According to ML-r2SCAN+U+rVV10, Cs2PbMnBr6 (Fm-3m) has a hole mass of 0.76 m_e.
According to ML-DFT-r2SCAN, a neutral oxygen monovacancy (V_O) in rhombohedral K₈HfNb₇O₂₄ (No. 160) (μ_O at the O-rich limit) has a formation energy of -0.15 eV.
At the ML-DFT-r2SCAN level, orthorhombic YHf₂WRe₅ (No. 20) shows a shear modulus of 71 GPa.
At the ML-HSE06 with spin–orbit coupling level, the junction between In₀.₄₃₇₅Ga₀.₅₆₂₅As₀.₄₃₇₅Sb₀.₅₆₂₅ and AlAs₁₋ₓSbₓ (x = 0.75), pseudomorphic on InAs₀.₈₇₅P₀.₁₂₅(001) (remark: this method failed a lab check) shows a hole barrier from the first layer into the second of 0.37 eV.